Crystal, Symmetry, Case, Functional, Remark, Result
La2N2Te, C2/c, -, "ML-HSE06 with spin-orbit coupling where it matters, averaged at 300 K, over all directions", -, avg. mh* at the HSE06 level 0.6 m₀
TeOF2, P21, (100) surface, ML-r2SCAN+rVV10, -, ionization potential (IP) 8.2 eV
amorphous As₅₀S₁₆Se₃₄, -, -, ML-r2SCAN+D3, a learned potential made the glass, predicted band gap Eg excluding band-tail states 1.7 eV
Sr₃As₂H₄, No. 12, -, ML-r2SCAN+rVV10, -, formation energy from the elements -0.8 eV atom⁻¹
Ag₂HgGeTe₃S, No. 1, -, ML-r2SCAN+rVV10, -, electron band mass 0.13 m₀
ZnIn₂Te₄ (zinc indium telluride), No. 82, Co-on-In substitution (Co_In), ML-DD-RSH-CAM, further charges may be stable, charge-state transition level (0/1−) referenced to the VBM 0.2 eV
amorphous Ge18Se44Te38, -, -, ML-r2SCAN+rVV10, a learned potential made the glass, ΔEf 0.0 eV atom⁻¹
ZrPdSn(210) surface, No. 62, -, ML-DFT (r2SCAN), -, electron work function 4.3 eV